A fitted model's guesses:

When the (210) surface of Cd4CaTe5 in I-4 (from the bulk band edges) is calculated with ML-r²SCAN+rVV10, the ionisation energy is 5.7 eV.